Properties predicted by machine learning for possibly hypothetical materials.

According to ML-r2SCAN, CaTi₄Sn₃O₁₂ [#107] has a heat of formation of -2.70 eV/atom.

At the ML-r2SCAN level, Co5Al2 [C2/m] shows a heat of formation of -0.24 eV/atom.

According to ML-r2SCAN, GeRuO₄ [#109] has a heat of formation of -1.47 eV/atom.

According to ML-r2SCAN, ZnGeF6 [Fm-3m] has a heat of formation of -2.64 eV/atom.

At the ML-r2SCAN+U level, CsMnPO3F3 [C2221] shows a heat of formation of -2.73 eV/atom.

At the ML-r2SCAN level, FeRu2NiN [P4/mmm] shows a heat of formation of 0.07 eV/atom.

According to ML-r2SCAN+U, Y₃Ga₃Cr₂O₁₂ [#230] has a heat of formation of -2.97 eV/atom.

According to ML-r2SCAN, Ti3Fe5MoPt6 [P-42m] has a heat of formation of -0.53 eV/atom.

According to ML-r2SCAN+rVV10, Ag₂CuPO₄ [#11] has a heat of formation of -1.29 eV/atom.

At the ML-HSE06 level, Cs2ZnSiTe4 [I-42m] shows a heat of formation of -0.74 eV/atom.

According to ML-r2SCAN+rVV10, CN₂S₂Cl₂ [#11] has a heat of formation of 0.09 eV/atom.

According to ML-r2SCAN, DyLuCoAu [#156] has a heat of formation of -0.50 eV/atom.